Surrogate-model predictions for real and hypothetical materials:

With ML-r²SCAN, we obtain for amorphous La20.5Si17.5O54.6N7.4 (remark: a learned potential made the glass) an estimated gap with tail states of 3.71 eV.
Calculations on BaCdCu28O16 [R3m] with ML-HSE yield an estimated band gap of 2.24 eV.
With ML-r2SCAN+rVV10, we obtain for the (101) surface of Mg2HgN [Imma] a work function of 3.86 eV.
With ML-r2SCAN with HSE06's shift, we obtain for amorphous Ga-Ta-O (cation ratio Ga:Ta = 91:9) (remark: a learned potential made the glass; this method failed a lab check) an estimated Tauc gap of 3.83 eV.